Machine-learning estimates, not calculations

## Pmmn Cu3Al(100) on P63/m PrBr3(10-10)
ML-estimated r2SCAN+rVV10 results
remark: this method failed a lab check: work of separation
ideal work of separation: 0.32 J m⁻²